Machine-learning estimates, not calculations

surrogate r2SCAN+rVV10 gives Ir(111) on top of SrMoO3(110) (remark: this method has passed no lab check, and failed one on pairs that react) a work of interfacial separation per unit area of 2.3 J/m².
surrogate r2SCAN+rVV10 predicts that a film of Fe3Al2Si4(021) on ScPt(110) has an interface separation energy of 2.9 J/m².
surrogate r2SCAN+rVV10 predicts that a film of Fe2B(001) on ZnO(10-10) (remark: this method failed a lab check: work of separation) has an interface separation energy of 1.7 J/m².
surrogate r2SCAN+rVV10 gives a film of Ni(110) on NiSi(001) an interface separation energy of 4.5 J/m².